The room-temperature ML-estimated volume per atom V₀ of Sn₂Al₂Sc comes to 22.2 Å³.
NiLaS₃: ML-estimated bulk modulus = 91 GPa
"Sn₃Au","ML-estimated volume per atom","23.7 Å³"
Under ambient conditions, Zn₂Mn₄O has an ML-estimated Debye temperature of 323 K.
Table 1. Selected properties of magnesium zirconate (MgZrO₃). ML-estimated direct band gap: 5.64 electronvolts
The ML-estimated volume per atom of ZrH₆C₂NF₅ equals 9.97 Å³/atom.
Hint: TbCeO₃ has an ML-estimated energy of formation of -3.8 eV/atom.
Property summary for PbSe₀.₅₉S₀.₄₁: ML-estimated band gap, 0.22 eV.